Crystal & Symmetry & Method & Valence-band hole effective mass [m₀] \\
\hline
BrCsO$_{6}$Pt & P312, No. 149 & ML-r2SCAN & 9 \\
SrPbHf2O6 & R3 & ML-r2SCAN & 1.9 \\
Nd$_{3}$O$_{16}$Pa$_{4}$Pm & P$\bar{4}$m2, No. 115 & ML-r2SCAN & 1.7 \\
MgO$_{6}$TiW & P$\bar{3}$1c, No. 163 & ML-r2SCAN & 2.6 \\
AlPSeZn & Pmn2$_{1}$, No. 31 & ML-r2SCAN+rVV10 & 0.6 \\
Ca$_{9}$O$_{32}$Sr$_{23}$ & P4/mmm, No. 123 & ML-r2SCAN & 1.5 \\
KMnH2BP2O9 & P21/c & ML-r2SCAN+U & 24 \\
C$_{14}$H$_{14}$ClN$_{3}$O$_{2}$ & P2$_{1}$, No. 4 & ML-r2SCAN+rVV10 & 10 \\
H$_{7}$Li$_{6}$N$_{3}$OS & R$\bar{3}$, No. 148 & ML-r2SCAN+rVV10 & 8 \\
InLaLi$_{2}$Se$_{4}$ & I$\bar{4}$2m, No. 121 & ML-r2SCAN & 0.7 \\
LaMo$_{2}$O$_{8}$Y & I$\bar{4}$, No. 82 & ML-r2SCAN+U & 5 \\
Cl$_{6}$O$_{2}$PbRe$_{2}$ & Immm, No. 71 & ML-r2SCAN+rVV10 & 0.8 \\
LaO$_{8}$Sb$_{2}$Sm & I$\bar{4}$, No. 82 & ML-r2SCAN & 6 \\
Br$_{2}$H$_{6}$N$_{2}$Pb & C2/m, No. 12 & ML-r2SCAN+rVV10 & 1.1 \\
Ba$_{11}$Ir$_{4}$O$_{40}$Sr$_{12}$Ti$_{2}$ & P1, No. 1 & ML-r2SCAN & 15 \\
RbSrLiPdSe5 & Imm2 & ML-r2SCAN+rVV10 & 1.3 \\